Machine-learning estimates, not calculations

ML-estimated r2SCAN+rVV10 run on Cu₂ZnSnS₄(001) (I4̄)/MgSc₂S₄(100) (Fd3̄m) interface finished: work of separation = 1.27 J/m²
ML-estimated r2SCAN+rVV10 run on NbPd₃(001) (I4/mmm)/LaRu₂(110) (Fd3̄m) interface finished: work of separation = 4.41 J/m²
ML-estimated r2SCAN+rVV10 run on Cu₃NbS₄(100) (P4̄3m)/Gd₃NbO₇(010) (Cmcm) interface finished: work of separation = 1.01 J/m²
ML-estimated r2SCAN+rVV10 run on P4/nmm PbClF(001) on P4mm PbTiO3(100) finished: work of separation = 0.79 J/m²
ML-estimated r2SCAN+rVV10 run on W₂C(010) (Pbcn)/MgTe₂(110) (Pa3̄) interface (remark: this method failed a lab check: work of separation) finished: work of separation = 2.3 J/m²
ML-estimated r2SCAN+rVV10 run on LaSb(100) (Fm3̄m)/Ni(110) (Fm3̄m) interface finished: work of separation = 2.5 J/m²
ML-estimated r2SCAN+rVV10 run on P6422 TaSi2(10-10) on P42/mnm ZnF2(100) (remark: this method failed a lab check: work of separation) finished: work of separation = 1.73 J/m²
ML-estimated r2SCAN+rVV10 run on Ti₃Se₄(101̄0) (P6₃/m)/CaSb₂O₆(101̄1) (P3̄1m) interface (remark: this method failed a lab check: work of separation) finished: work of separation = 2.25 J/m²
ML-estimated r2SCAN+rVV10 run on SnO₂(100) (P4₂/mnm)/LaCuOS(101) (P4/nmm) interface finished: work of separation = 1.33 J/m²
ML-estimated r2SCAN+rVV10 run on Fm-3m Ir(111) on R-3m BaSiF6(11-20) (remark: this method failed a lab check: work of separation) finished: work of separation = 0.4 J/m²
ML-estimated r2SCAN+rVV10 run on PtSi(100) (Pnma)/MgMoN₂(101̄0) (P6₃/mmc) interface (remark: this method failed a lab check: work of separation) finished: work of separation = 2.14 J/m²
ML-estimated r2SCAN+rVV10 run on P42/nmc ZrO2(101) on P-3m1 BaMg2P2(0001) finished: work of separation = 1.19 J/m²